{"compound": "Hf2ZrGe", "space_group": "Cmcm", "method": "ML-r2SCAN meta-GGA", "ε2 at 0.5 eV excluding the intraband (Drude) term": 45.1}
{"compound": "Ba2Y4AgCu3", "space_group": "P-4m2", "method": "ML-r2SCAN meta-GGA", "ε2 at 0.5 eV excluding the intraband (Drude) term": 66}
{"compound": "Pd2TiAl", "space_group": "Fm-3m", "method": "ML-r2SCAN meta-GGA", "ε2 at 0.5 eV excluding the intraband (Drude) term": 50}
{"compound": "Y2Ru4ZnGa3", "space_group": "P-4m2", "method": "ML-r2SCAN meta-GGA", "ε2 at 0.5 eV excluding the intraband (Drude) term": 69}
{"compound": "ScCd6", "space_group": "P4/nbm", "method": "ML-r2SCAN meta-GGA", "ε2 at 0.5 eV excluding the intraband (Drude) term": 82}
{"compound": "Zr2ZnCu2Ni2", "space_group": "Pma2", "method": "ML-r2SCAN meta-GGA", "ε2 at 0.5 eV excluding the intraband (Drude) term": 68}
{"compound": "YPd3Ga2", "space_group": "P63/mmc", "method": "ML-r2SCAN meta-GGA", "ε2 at 0.5 eV excluding the intraband (Drude) term": 75}
{"compound": "VCoAg2B", "space_group": "P-6", "method": "ML-r2SCAN meta-GGA", "ε2 at 0.5 eV excluding the intraband (Drude) term": 67}
{"compound": "VCoRu4Si2", "space_group": "R-3m", "method": "ML-r2SCAN meta-GGA", "ε2 at 0.5 eV excluding the intraband (Drude) term": 15.8}
{"compound": "Sc6Ni2O", "space_group": "Immm", "method": "ML-r2SCAN meta-GGA", "ε2 at 0.5 eV excluding the intraband (Drude) term": 52}
{"compound": "Y9Zn2In2SnRu6", "space_group": "P4/mmm", "method": "ML-r2SCAN meta-GGA", "ε2 at 0.5 eV excluding the intraband (Drude) term": 47}
{"compound": "Ba2Pd2In", "space_group": "Fdd2", "method": "ML-r2SCAN meta-GGA", "ε2 at 0.5 eV excluding the intraband (Drude) term": 57}